Properties predicted by machine learning for real and hypothetical materials:

Calculations on Sb/V site exchange in VSbSe4 in #12 (charge: 0) with ML-r2SCAN+rVV10 yield a formation energy of a close antisite pair of 0.54 eV. With ML-DD-r2SCANH with spin-orbit coupling, we obtain for Ba2SnS4 in #11 a predicted band gap of 3.85 eV. With ML-r2SCAN+rVV10, we obtain for the Se_Ti + Ti_Se antisite pair in Ti2Se in #129 (charge: 0) a formation energy of a close antisite pair of 4.00 eV. Calculations on FeAl15Sb12P4 in #160 with ML-r2SCAN+rVV10 yield a predicted band gap of 0.17 eV. With ML-r2SCAN+rVV10 with HSE06 band edges, we obtain for Pm-3m SrHg(100) on P-3m1 CaMg2Sb2(0001) (remark: this method failed a lab check) a Schottky barrier to the conduction band of 0.65 eV. With ML-r2SCAN, we obtain for a (001)-oriented surface of YMnBC in #129 a WF of 2.96 eV. Calculations on La10Se13S in #212 with ML-r2SCAN, quasi-harmonic to first order yield a r²SCAN orientation-averaged coefficient of linear thermal expansion at room temperature of 11.4 ppm/K. Calculations on iridium(111)/hafnium silicate (101) with ML-r2SCAN+rVV10 (remark: this method failed a lab check) yield a work of interfacial separation of 1.27 J m⁻². Calculations on C24H32ZnN2O10 in #2 with ML-r2SCAN+rVV10 yield an effective hole mass of 11.5 m₀. Calculations on In3GaB8S4 in #38 with ML-r2SCAN yield a resistivity ρ at 300 K of 30.0 micro-ohm cm. Calculations on P63/mmc MoSe2(0001) on R-3c Fe2O3(0001) with ML-r2SCAN+rVV10 with HSE06 band edges yield a valence-band offset (MoSe2 minus Fe2O3) of 0.65 eV. Calculations on nickel antimonide deposited on gallium nitride (0001) with ML-r2SCAN with HSE06 band edges (remark: this method failed a lab check) yield a Schottky barrier to the conduction band of 0.79 eV. With ML-r2SCAN+rVV10, we obtain for 1L zirconium disulfide/indium(101) an unrelaxed interfacial cleavage energy of 0.57 J m⁻². Calculations on K2LiLuAs2 in #72 with ML-r2SCAN+rVV10 yield a predicted band gap of 1.75 eV. Calculations on amorphous 74.2TeO2-25.8Ta2O5 (mol%) with ML-r2SCAN+rVV10 (remark: a learned potential made the glass) yield a Young's modulus of 62 GPa. Calculations on Li2SnTeSe2 in #36 with ML-HSE06 yield a predicted band gap of 2.29 eV. Calculations on a (301)-oriented surface of Zr4NbN5 in #139 with ML-r2SCAN yield a WF of 2.32 eV. With ML-r2SCAN+rVV10 with HSE06 band edges, we obtain for Mg_In in BiInS3 in #62 (remark: further charges may be stable) a (-1/0) charge transition level above the VBM of 0.26 eV. With ML-r2SCAN, we obtain for Mo3Sn in #223 (remark: without LO-TO splitting) a top zone-centre optical mode of 246 cm-1. With ML-r2SCAN+rVV10, we obtain for 1L zirconium trisulfide/zirconium silicon sulfide an unrelaxed interfacial cleavage energy of 0.31 J m⁻². With ML-r2SCAN, we obtain for Ga3BC3 in P63cm a predicted band gap of 1.54 eV. Calculations on Cs3LaPaS5 in #194 with ML-r2SCAN+rVV10 yield a shear modulus G of 18.5 GPa. Calculations on migration of the zirconium vacancy in ZrSi (zirconium monosilicide) in #225 (path: the easiest) with ML-r2SCAN on a learned potential's paths yield a migration barrier of 2.36 eV. Calculations on a neutral O vacancy in Ca2Zr6O13 in C2/m (O-rich) with ML-r2SCAN yield an E_f of 6.19 eV.